amorphous Ge<sub>49</sub>S<sub>34</sub>Te<sub>17</sub> was studied in ML-r²SCAN (remark: a learned potential made the glass), where its ε<sub>s</sub> equals 22.2.

Within ML-r²SCAN, amorphous 79SiO<sub>2</sub>–21ZnO (mol%) (remark: a learned potential made the glass) is found to have an ε<sub>s</sub> of 4.94.

Within ML-r²SCAN, amorphous 68.1SiO<sub>2</sub>–25.5CaO–6.4Ta<sub>2</sub>O<sub>5</sub> (mol%) (remark: a learned potential made the glass) is found to have an ε<sub>s</sub> of 7.15.

Within ML-r²SCAN, amorphous 93SiO<sub>2</sub>–4.8P<sub>2</sub>O<sub>5</sub>–2.1B<sub>2</sub>O<sub>3</sub> (mol%) (remark: a learned potential made the glass) is found to have an ε<sub>s</sub> of 3.84.

Within ML-r²SCAN, amorphous Ge55Fe45 oxide (remark: a learned potential made the glass) is found to have an ε<sub>s</sub> of 9.0.

Within ML-r²SCAN, amorphous Zr<sub>26</sub>As<sub>14</sub>Se<sub>39</sub>Ti<sub>21</sub> (remark: a learned potential made the glass) is found to have an ε<sub>s</sub> of 21.3.

amorphous Al<sub>0.49</sub>Si<sub>0.27</sub>Sc<sub>0.24</sub>O<sub>0.654</sub>N<sub>0.654</sub> was studied in ML-r²SCAN (remark: a learned potential made the glass), where its ε<sub>s</sub> equals 11.8.

Within ML-r²SCAN, amorphous 20.3In<sub>2</sub>O<sub>3</sub>–19.6Ga<sub>2</sub>O<sub>3</sub>–30.8SiO<sub>2</sub>–29.4ZnO (mol%) (remark: a learned potential made the glass) is found to have an ε<sub>s</sub> of 11.0.

Within ML-r²SCAN, amorphous 25Al<sub>2</sub>O<sub>3</sub>–43.7HfO<sub>2</sub>–31.2MgO (mol%) (remark: a learned potential made the glass) is found to have an ε<sub>s</sub> of 12.9.

amorphous Si<sub>0.96</sub>Zr<sub>0.04</sub>O<sub>1.455</sub>N<sub>0.364</sub> was studied in ML-r²SCAN (remark: a learned potential made the glass), where its ε<sub>s</sub> equals 4.99.

amorphous 58.5SnO<sub>2</sub>–18.1MgO–17ZnO–6.4Al<sub>2</sub>O<sub>3</sub> (mol%) was studied in ML-r²SCAN (remark: a learned potential made the glass), where its ε<sub>s</sub> equals 13.4.

Within ML-r²SCAN, amorphous 65B<sub>2</sub>O<sub>3</sub>–35Bi<sub>2</sub>O<sub>3</sub> (mol%) (remark: a learned potential made the glass) is found to have an ε<sub>s</sub> of 12.1.